Machine-learning estimates, not calculations

crystal	theory	remark	result
Sb$_{2}$Te (0001) [P$\bar{3}$m1] with an YRh$_{2}$ (100) [Fd$\bar{3}$m] overlayer	ML-estimated r²SCAN+rVV10	-	separation work 2.52 J/m2
platinum tetrafluoride (010) [Fdd2] with a HfW$_{2}$ (111) [Fd$\bar{3}$m] overlayer	ML-estimated r²SCAN+rVV10	this method failed a lab check: work of separation	separation work 7.88 J/m2
P4/mmm MnGa(001) on R-3m Ba3V2O8(01-15)	ML-estimated r²SCAN+rVV10	this method failed a lab check: work of separation	separation work 1.3 J/m2
P63/mmc Zr(10-11) on Fdd2 Ba3P4(110)	ML-estimated r²SCAN+rVV10	this method failed a lab check: work of separation	separation work 2.06 J/m2
zirconium dodecaboride (110) [Fm$\bar{3}$m] with a tungsten (110) [Im$\bar{3}$m] overlayer	ML-estimated r²SCAN+rVV10	-	separation work 5.52 J/m2
Fm-3m NaI(100) on C2/c CaAl4O7(100)	ML-estimated r²SCAN+rVV10	-	separation work 0.55 J/m2
hafnium nitride (100) [Fm$\bar{3}$m] with a hafnium monosilicide (210) [Pnma] overlayer	ML-estimated r²SCAN+rVV10	-	separation work 1.89 J/m2
Pmc21 AlGaN2(100) [wurtzite (11-20)] on Pm-3m K3AuO(110)	ML-estimated r²SCAN+rVV10	-	separation work 0.89 J/m2
Ni$_{2}$In$_{3}$ (01$\bar{1}$1) [P$\bar{3}$m1] with a vanadium phosphide (10$\bar{1}$0) [P6$_{3}$/mmc] overlayer	ML-estimated r²SCAN+rVV10	-	separation work 1.94 J/m2
Pm-3m YPd3(100) on P-3m1 Nd2O2Se(01-11)	ML-estimated r²SCAN+rVV10	this method failed a lab check: work of separation	separation work 1.45 J/m2
Ta$_{3}$Al$_{2}$C (100) [P4$_{1}$32] with a zirconium dodecaboride (100) [Fm$\bar{3}$m] overlayer	ML-estimated r²SCAN+rVV10	-	separation work 4.96 J/m2
TiAlN$_{2}$ (001) [P4/mmm] [rock salt (100)] with a neodymium monotelluride (100) [Fm$\bar{3}$m] overlayer	ML-estimated r²SCAN+rVV10	-	separation work 1.09 J/m2
potassium iodide (100) [Fm$\bar{3}$m] with a phosphorus pentoxide (100) [Pnma] overlayer	ML-estimated r²SCAN+rVV10	-	separation work 0.19 J/m2
interface between hafnium (0001) and barium sulfate (100)	ML-estimated r²SCAN+rVV10	this method failed a lab check: a work of adhesion's change between two substrates	ideal work of separation (W$_{sep}$) 1.15 J/m2
Cd(0001) on C-ended Ti3AlC(111) (antiperovskite structure)	ML-estimated r²SCAN+rVV10	this method has passed no lab check, and failed one on pairs that react	ideal work of separation (W$_{sep}$) 1.88 J/m2
Pm-3m LaPd3(110) on Fm-3m NaBr(110)	ML-estimated r²SCAN+rVV10	this method failed a lab check: work of separation	separation work 1.06 J/m2
SrSn (001) [Cmcm] with a titanium monoboride (101) [Pnma] overlayer	ML-estimated r²SCAN+rVV10	-	separation work 1.84 J/m2
zinc sulfide (0001)A [P6$_{3}$mc] [4H polytype] with a Nb$_{3}$Au (111) [Pm$\bar{3}$n] overlayer	ML-estimated r²SCAN+rVV10	this method failed a lab check: work of separation	separation work 2.62 J/m2
dimolybdenum boride (211) [I4/mcm] with a Hf$_{5}$Si$_{3}$ (10$\bar{1}$0) [P6$_{3}$/mcm] overlayer	ML-estimated r²SCAN+rVV10	-	separation work 4.52 J/m2
P63/mmc BN(0001) on Pnnm InS(101)	ML-estimated r²SCAN+rVV10	-	separation work 0.26 J/m2
interface between palladium (001) and N-ended Ti$_{3}$AlN (111)	ML-estimated r²SCAN+rVV10	this method has passed no lab check, and failed one on pairs that react	ideal work of separation (W$_{sep}$) 3.96 J/m2
Fm-3m PtSn2(110) on I-42d AgInSe2(101)	ML-estimated r²SCAN+rVV10	this method failed a lab check: work of separation	separation work 0.74 J/m2
lutetium oxide (110) [Ia$\bar{3}$] with a lanthanum (110) [Fm$\bar{3}$m] overlayer	ML-estimated r²SCAN+rVV10	this method failed a lab check: work of separation	separation work 2 J/m2
zirconium ditelluride (0001) [P$\bar{3}$m1] with a dihafnium sulfide (0001) [P6$_{3}$/mmc] overlayer	ML-estimated r²SCAN+rVV10	-	separation work 1.89 J/m2